Rough figures, taken from calculations and perturbed at random.

With the approximate r²SCAN functional, the (+/0) charge transition level above the VBM for a fluorine divacancy (v_F–v_F) in α-calcium fluoride works out to 6.81 eV.
For reference, the approximate HSE06 E_b (Fermi energy at the valence band edge, positive if bound) for In replacing Ga next to a Be interstitial defect (In_Ga–Be_i) in wurtzite gallium nitride is 0.1 eV.
Within approximate r²SCAN, the E_seg (from bulk Si) for a substitutional Al impurity (Ge or Si site) at the Si0.75Ge0.25-on-Si(110) interface (1.19×10¹⁴ per cm²) (remark: the alloy is an ordered stand-in) comes to -0.12 eV.
The approximate r²SCAN substitutional impurity energy in the bulk of the silicon, referenced to the principal interfacial site for a substitutional As impurity (Ge or Si site) at the Si0.75Ge0.25-on-Si(110) interface (1.19×10¹⁴ per cm²) (remark: the alloy is an ordered stand-in) is -0.02 eV.
The approximate r²SCAN (VASP, relaxed, k points: 4) number for the electron barrier height shift of substitutional P on Si site 2 (1 Ti, 2 Ge and 2 Si neighbors) in the amorphous Ti0.50(Si,Ge)0.50 contact layer on Si0.5Ge0.5 (sample 15) is about -0.09 eV.
The entry for B replacing Al next to Ge replacing Al (B_Al–Ge_Al) in wurtzite aluminum nitride records the approximate r²SCAN metastable (0/-) charge transition level above the VBM as about 3.20 eV.
As for Y replacing Zr next to Y replacing Zr (Y_Zr–Y_Zr) in monoclinic zirconia (remark: the host may rearrange around Y_Zr–Y_Zr(+2); the host may rearrange around Y_Zr(+1)), the E_b (Y_Zr[+] + Y_Zr[+] -> (Y_Zr-Y_Zr)[2+], positive if bound) with approximate PBE0 comes out at about 1.13 eV.
For As replacing Te next to In replacing Cd (As_Te–In_Cd) in zinc-blende cadmium telluride (F-43m), the approximate r²SCAN lowest obtained energy ΔE_min at 5.44 Å defect spacing and charge 0, measured from the closest-pair configuration is about 0.51 eV.
